Machine-learning estimates, not calculations

crystal & functional & remark & work of separation [J/m²] \\
\hline
HgCdO$_{2}$ (010) [C2/m] with an AlInN$_{2}$ (100) [Pmc2$_{1}$] [wurtzite (11-20)] overlayer & ML-predicted r2SCAN+rVV10 & - & 1.8 \\
Pm-3m CuAu3(110) on P4/mmm TiAl(101) & ML-predicted r2SCAN+rVV10 & - & 3.2 \\
aluminum phosphide (100) [F$\bar{4}$3m] with a Ti$_{8}$C$_{5}$ (01$\bar{1}$2) [R$\bar{3}$m] overlayer & ML-predicted r2SCAN+rVV10 & this method failed a lab check: work of separation & 2.5 \\
molybdenum monocarbide (10$\bar{1}$0) [P$\bar{6}$m2] with a Nb$_{5}$Ge$_{3}$ (110) [I4/mcm] overlayer & ML-predicted r2SCAN+rVV10 & - & 4.7 \\
Pnma TiSi(001) on Fm-3m Ni(111) & ML-predicted r2SCAN+rVV10 & - & 3.8 \\
rhodium (001) on a magnesium titanate (0001) (ilmenite type) substrate & ML-predicted r2SCAN+rVV10 & this method failed a lab check: a work of adhesion's change between two substrates & 1.3 \\
SrAs (10$\bar{1}$0) [P$\bar{6}$2m] with a copper germanium telluride (010) [Imm2] overlayer & ML-predicted r2SCAN+rVV10 & this method failed a lab check: work of separation & 0.9 \\
lead (111) on a platinum silicide (210) (MnP type) substrate & ML-predicted r2SCAN+rVV10 & this method has passed no lab check, and failed one on pairs that react & 1.3 \\